## ZnSe(100) [F-43m]/WSe2(0001) [P6_3/mmc] heterointerface
ML-r2SCAN+rVV10 with HSE06 band edges results
valence-band offset (ZnSe minus WSe2): 0.0 eV